Q: What does ML-DFT-r2SCAN give for Li5FePd6 in Immm?
A: The ρλ is 17.7 ×10⁻¹⁶ Ω m².

Q: What does ML-DFT-r2SCAN give for Cd5(PO4)3Br in P6_3/m?
A: The ionic dielectric constant is 7.6.

Q: What does ML-DFT-r2SCAN give for Hf2AlC in P63/mmc?
A: The highest plasma frequency ωp in any direction is 4.96 eV.

Q: What does ML-DFT-HSE06 give for Sr2MgH6 in P2/m?
A: The refr. index is 1.98.